Machine-learning estimates, not calculations

W migration by the interstitial mechanism in ZnSe [F-43m] (zinc-blende, charge +1) was studied in ML-predicted DFT (r2SCAN), where its migration barrier equals 0.98 eV.